Estimated by a model fitted to DFT

cubic MgAu (100) on cubic CoGa (110) | ML-r2SCAN+rVV10 | interfacial work of separation 2.49 J m⁻²
tetragonal TiH2 (101) on 6H SiC (0001)A | ML-r2SCAN+rVV10 (remark: this method failed a lab check: work of separation) | interfacial work of separation 3.15 J m⁻²
cubic TmMg (100) on cubic SiGe (110) | ML-r2SCAN+rVV10 (remark: this method failed a lab check: work of separation) | interfacial work of separation 3.15 J m⁻²
hexagonal Tb (10-10) on α-Ti3AlC2 (0001) | ML-r2SCAN+rVV10 | interfacial work of separation 2.9 J m⁻²
hexagonal Pd2Si (0001) on orthorhombic Cu3Ge (001) | ML-r2SCAN+rVV10 | interfacial work of separation 2.47 J m⁻²
P21/m HfTe3(001) on P4/mmm MnGa(001) | ML-r2SCAN+rVV10 | interfacial work of separation 1.82 J m⁻²
MAX-phase Ti2AlN (0001) on C15 PrMg2 (111) | ML-r2SCAN+rVV10 | interfacial work of separation 2.71 J m⁻²
orthorhombic Ti6Ge5 (011) on trigonal BaMg2As2 (0001) | ML-r2SCAN+rVV10 (remark: this method failed a lab check: work of separation) | interfacial work of separation 1.36 J m⁻²
cubic YPt3 (110) on cubic Ba2MgWO6 (110) | ML-r2SCAN+rVV10 (remark: this method failed a lab check: work of separation) | interfacial work of separation 1.82 J m⁻²
Pd(111) on Ta-ended TaB2(0001) (aluminium diboride structure) | ML-r2SCAN+rVV10 (remark: this method has passed no lab check, and failed one on pairs that react) | interfacial work of separation 5.53 J m⁻²
Ir (111) on an YVO4 (110) (zircon type) substrate | ML-r2SCAN+rVV10 (remark: this method failed a lab check: a work of adhesion's change between two substrates) | interfacial work of separation 0.97 J m⁻²
Ce (111) on an YB6 (111) (calcium hexaboride type) substrate | ML-r2SCAN+rVV10 (remark: this method has passed no lab check, and failed one on pairs that react) | interfacial work of separation 2.48 J m⁻²
Pm-3m TbMg(111) on P63/mmc Er(10-10) | ML-r2SCAN+rVV10 | interfacial work of separation 2.05 J m⁻²
cubic YMg (100) on orthorhombic CoGe2 (201) | ML-r2SCAN+rVV10 | interfacial work of separation 3.07 J m⁻²
Ca (001) on a Sn-terminated Zr2SnC (0001) (211 MAX type) substrate | ML-r2SCAN+rVV10 (remark: this method has passed no lab check, and failed one on pairs that react) | interfacial work of separation 2.3 J m⁻²
C2/m TaSb2(10-1) on Cmcm CaAg(111) | ML-r2SCAN+rVV10 | interfacial work of separation 1.86 J m⁻²
fcc Au (111) on monoclinic CaGa4O7 (110) | ML-r2SCAN+rVV10 (remark: this method failed a lab check: work of separation) | interfacial work of separation 1.06 J m⁻²
hexagonal Nd (0001) on tetragonal Ta5Si3 (110) | ML-r2SCAN+rVV10 | interfacial work of separation 3.18 J m⁻²
delafossite PtCoO2 (11-20) on hexagonal YB2 (10-10) | ML-r2SCAN+rVV10 | interfacial work of separation 3.48 J m⁻²
orthorhombic PtSi (100) on cubic CdSe (110) | ML-r2SCAN+rVV10 (remark: this method failed a lab check: work of separation) | interfacial work of separation 1.47 J m⁻²
I4/mcm Nb5Si3(100) on Pmmn CuTe(001) | ML-r2SCAN+rVV10 | interfacial work of separation 1.86 J m⁻²
cubic La (111) on cubic CoSi2 (111) | ML-r2SCAN+rVV10 | interfacial work of separation 3.76 J m⁻²
fcc Cu (110) on body-centered tetragonal In (001) | ML-r2SCAN+rVV10 | interfacial work of separation 2.25 J m⁻²
Pt (001) on a ZrO2 (100) (polar orthorhombic hafnia structure) substrate | ML-r2SCAN+rVV10 (remark: this method failed a lab check: a work of adhesion's change between two substrates) | interfacial work of separation 1.47 J m⁻²
CuPd(110) on OsB2(110) (ruthenium diboride structure) | ML-r2SCAN+rVV10 (remark: this method has passed no lab check, and failed one on pairs that react) | interfacial work of separation 3.6 J m⁻²
cubic CoAl (100) on tetragonal SnO2 (110) | ML-r2SCAN+rVV10 (remark: this method failed a lab check: work of separation) | interfacial work of separation 2.87 J m⁻²
hexagonal TaB2 (10-11) on trigonal Sb2Te (0001) | ML-r2SCAN+rVV10 | interfacial work of separation 0.88 J m⁻²
P63/mmc Be(10-11) on Pmc21 AlGaN2(110) [wurtzite (10-10)] | ML-r2SCAN+rVV10 (remark: this method failed a lab check: work of separation) | interfacial work of separation 2.1 J m⁻²
cubic Cs2PtCl6 (110) on β-TeO3 (01-12) | ML-r2SCAN+rVV10 | interfacial work of separation 0.35 J m⁻²
P63mc MgTe(10-10) on P42/mnm TiO2(101) | ML-r2SCAN+rVV10 | interfacial work of separation 0.65 J m⁻²
δ-Ni2Si (001) on fcc Al (111) | ML-r2SCAN+rVV10 | interfacial work of separation 3.29 J m⁻²
tetragonal NbPd3 (101) on β-WP2 (010) | ML-r2SCAN+rVV10 | interfacial work of separation 3.94 J m⁻²